{"formula": "Mg2InGa2PRu(0 0 1) surface", "sg": "P4/mmm, tetragonal", "xc": "ML-RPBE", "DFT-RPBE adsorption energy E_ads of N [eV]": 0.34}
{"formula": "amorphous Zr57Ta16Si13Ti14", "xc": "ML-r²SCAN", "remark": "a learned potential made the glass", "gravimetric density [g/cm³]": 7.46}
{"formula": "LaIr5/AlP(001)", "xc": "ML-r2SCAN with HSE06 band edges", "remark": "this method failed a lab check", "n-type Schottky barrier height [eV]": 0.57}
{"formula": "a-Si0.89Y0.11O1.32N0.42", "xc": "ML-r²SCAN", "remark": "a learned potential made the glass", "predicted energy gap including band tails [eV]": 3.70}
{"formula": "amorphous Si80Co20 at 2.449 g/cm³", "xc": "ML-r2SCAN+rVV10", "remark": "a learned potential made the glass", "E [GPa]": 138}
{"formula": "Pnma Sr2Ge(001) on F-43m GaAs(110)", "xc": "ML-r2SCAN+rVV10 with HSE06 band edges", "valence band offset E_v(Sr2Ge) − E_v(GaAs) [eV]": 0.41}
{"formula": "a-Se85As9S6", "xc": "ML-r2SCAN+D3", "remark": "a learned potential made the glass", "predicted electronic gap not counting tail states [eV]": 1.65}
{"formula": "LiCaCdInSe4", "sg": "P-1", "xc": "ML-r²SCAN", "ion-clamped dielectric constant (r²SCAN)": 5.59}